Machine-learning estimates, not calculations

{"compound": "wurtzite beryllium oxide", "system": "V(O)-mediated P(O) diffusion, singly negative", "method": "surrogate r2SCAN meta-GGA", "migration barrier [eV]": 5.01}
{"compound": "theta-aluminum oxide", "system": "N(O)-S(O) complex", "method": "ML-HSE06 hybrid DFT", "binding energy Eb for N(O)^0 + S(O)^0 -> (N(O)-S(O))^0 (positive means attraction) [eV]": 0.29}
{"compound": "InP (indium phosphide)", "system": "V(In)-mediated Cu(In) diffusion, net charge -5", "method": "estimated HSE06 hybrid DFT", "migration barrier [eV]": 1.78}
{"compound": "AlN (aluminum nitride)", "system": "Fe(Al)-Na(Al) complex", "method": "estimated HSE06 hybrid DFT", "binding energy Eb for neutral defects (positive means attraction) [eV]": 0.5}
{"compound": "ordered Hf0.5Zr0.5O2", "space_group": "Pc, no. 7", "system": "B(Hf)-Ga(Hf) complex, ordered arrangement of the alloy atoms", "method": "ML-predicted HSE06 hybrid DFT", "remark": "shallow levels aren't counted", "(+/0) thermodynamic transition level above the valence band edge [eV]": 0.76}
{"compound": "h-boron nitride", "space_group": "P6_3/mmc, no. 194", "system": "As(N)-Fe(i) complex", "method": "ML-estimated HSE06 hybrid DFT", "binding energy Eb for As(N)^+ + Fe(i)^+ -> (As(N)-Fe(i))^2+ (positive means attraction) [eV]": 0.68}
{"compound": "GaAs", "space_group": "F-43m", "system": "Zr migration by the interstitial mechanism, zinc-blende, charge 0", "method": "ML-predicted HSE06 hybrid DFT", "migration barrier [eV]": 1.61}
{"compound": "GaN (gallium nitride)", "system": "interstitial ruthenium diffusion, singly positive", "method": "ML-HSE06 hybrid DFT", "migration barrier [eV]": 1.23}